Surrogate-model predictions

When a hexagonal YCu<sub>5</sub>(10-10)/413 MAX phase AlTi<sub>4</sub>N<sub>3</sub>(0001) stack is calculated with surrogate r²SCAN+rVV10, the ideal work of separation is 3.6 J m⁻².
When Pa-3 PdAs2(110) on P4/mmm TiAlN2(001) [rock salt (100)] is calculated with surrogate r²SCAN+rVV10, the ideal work of separation is 1.8 J m⁻².
When Ni(001) on Al-ended Ti3AlC2(0001) (312 MAX structure) is calculated with surrogate r²SCAN+rVV10 (remark: this method has passed no lab check, and failed one on pairs that react), the ideal work of separation is 4.5 J m⁻².
When Pm-3m LuPd(100) on P2/c MgWO4(010) is calculated with surrogate r²SCAN+rVV10 (remark: this method failed a lab check: work of separation), the ideal work of separation is 2.4 J m⁻².
When Mo(110) in contact with OsO<sub>2</sub>(101) is calculated with surrogate r²SCAN+rVV10 (remark: this method has passed no lab check, and failed one on pairs that react), the ideal work of separation is 4.4 J m⁻².
We ran surrogate r²SCAN+rVV10 on La(111) in contact with AlF<sub>3</sub>(01−12) (remark: this method failed a lab check: a work of adhesion's change between two substrates) and found that its ideal work of separation is 1.1 J m⁻².
When AgMg(110) in contact with MoO<sub>2</sub>(−101) is calculated with surrogate r²SCAN+rVV10 (remark: this method has passed no lab check, and failed one on pairs that react), the ideal work of separation is 1.8 J m⁻².
We ran surrogate r²SCAN+rVV10 on monoclinic PrCuS2(001) on orthorhombic CaBr2(100) and found that its ideal work of separation is 0.6 J m⁻².